K3Mn2F7 (I4/mmm) was studied in ML-HSE06, where its predicted band gap equals 4.99 eV. Within ML-r2SCAN+rVV10, Cd5Te4S (Imm2) is found to have a formation energy of -0.54 eV per atom. Within ML-r2SCAN+rVV10, a-Si29.1B15.6O2.8N52.5 (remark: a learned potential made the glass) is found to have a Young's modulus of 223 GPa. Ti5WC5 (C2/m) was studied in ML-r2SCAN, where its bulk modulus equals 249 GPa. Within ML-r2SCAN, the (10-10) face of Y3Pd5 (P-62m) is found to have a work function of 3.51 eV. Within ML-r2SCAN+rVV10, a-(La0.83Y0.17)2O3 (remark: a learned potential made the glass) is found to have a density of 6.02 g/cm³. RhTe deposited on GaN(0001) was studied in ML-r2SCAN, where its interface energy equals 1.43 J/m². a-Si27.2B12.2O36.4N24.2 was studied in ML-r2SCAN+rVV10 (remark: a learned potential made the glass), where its Young's modulus equals 108 GPa. The (100) face of LaTaGe2Sb2 (P4mm) was studied in ML-r2SCAN, where its work function equals 4.01 eV. MoMnIn2 (Cmmm) was studied in ML-r2SCAN, where its predicted band gap equals 0.00 eV. Within an ML model of a dielectric-dependent hybrid + spin-orbit coupling, the junction between NaSb0.75Ta0.25O3 and NaNbO3, pseudomorphic on Ba0.5Pb0.5TiO3(001) (remark: this method failed a lab check) is found to have a hole barrier from the first layer into the second of -0.53 eV. ScSn3Bi5 (P1) was studied in ML-r2SCAN+rVV10, where its formation energy equals -0.11 eV per atom. Within ML-r2SCAN+rVV10, the CoAl(110)–Zr-terminated SrZrO3(101) interface (remark: this method failed a lab check) is found to have a work of separation of 1.53 J/m². Within ML-r2SCAN+rVV10 with HSE06 band edges, the tetragonal Zn3P2(001)/orthorhombic GeSe(100) heterojunction is found to have a valence offset (film less substrate) of 0.71 eV. Within ML-HSE06, Ti8H7ClO2 (P1) is found to have a predicted band gap of 0.00 eV. Within ML-r2SCAN+rVV10 with HSE06 band edges, orthorhombic MoO3(100) with a 3C-Ag(100) overlayer (remark: this method failed a lab check) is found to have an electron barrier of 0.27 eV. K3InMo3S8 (Pm-3) was studied in ML-LDA, where its formation energy equals -0.90 eV per atom. Within ML-r2SCAN, a dilute Ir solute in Ta (Im-3m) is found to have a heat of solution from its element of -1.91 eV. The (110) face of LiSiB6 (Cmce) (from the bulk band edges) was studied in ML-HSE06, where its ionization energy equals 5.21 eV. largely disordered Cr3Zr in contact with amorphous ZrO2 was studied in ML-r2SCAN (remark: a learned potential made the glass; this method failed a lab check), where its effective work function equals 3.66 eV. A neutral Cr vacancy in V4CrAl3 (Pmmm) (Cr-rich) was studied in ML-r2SCAN, where its formation energy equals 2.05 eV. Within ML-r2SCAN+rVV10, the Ba(110)–Ti-terminated Ti5Si3(0001) interface (remark: this method failed a lab check) is found to have a work of separation of 1.60 J/m². Within ML-r2SCAN+rVV10, BiInO3 (Pna21) is found to have a predicted band gap of 3.43 eV. YZrAl2 (Pmmm) was studied in ML-r2SCAN, where its bulk modulus equals 84 GPa.